Output of a DFT surrogate for known or invented materials (not simulated directly)

Crystal & Space group & Case & Functional & Surface formation energy [J m⁻²] \\
\hline
Sc5Ge2S3 & C2/m & (20-1) surface & ML-r2SCAN & 0.8 \\
Cs2Sr2V3Ag4S12 & Ama2, #40 & (031) surface & ML-r2SCAN+rVV10 & 0.4 \\